Estimates for ideal, clean interfaces

ML-predicted r2SCAN+rVV10 predicts that Pm$\bar{3}$m NiAl(111)/P4/nmm InBi(001) has an ideal work of separation of 2.1 J/m^2.

ML-predicted r2SCAN+rVV10 gives Pnma SrCO$_{3}$(001)/P4$_{2}$/nmc HfO$_{2}$(100) an ideal work of separation of 1.5 J/m^2.

ML-predicted r2SCAN+rVV10 gives P6/mmm LaZn$_{5}$(0001)/Pm$\bar{3}$m NdCd(111) an ideal work of separation of 2.7 J/m^2.

ML-predicted r2SCAN+rVV10 predicts that P4$_{2}$/mnm MnO$_{2}$(101)/Fm$\bar{3}$m BaF$_{2}$(111) has an ideal work of separation of 1 J/m^2.